Estimates for ideal, clean interfaces

Crystal & Method & Remark & Work of separation [J/m^2] \\
\hline
Au (111) bonded to PbO (001) & ML-predicted r2SCAN+rVV10 & this method failed a lab check: a work of adhesion's change between two substrates & 0.74 \\
Pm-3m AuZn(110) on Cmc21 Cs2Se3(010) & ML-predicted r2SCAN+rVV10 & this method failed a lab check: work of separation & 0.52 \\
W (110) bonded to Ti-terminated Ti₂SC (0001) & ML-predicted r2SCAN+rVV10 & this method has passed no lab check, and failed one on pairs that react & 4.99 \\
film of MgCu₂ (100) [Fd3̄m] on Cs₂P₃ (001) [Fmmm] & ML-predicted r2SCAN+rVV10 & this method failed a lab check: work of separation & 0.36 \\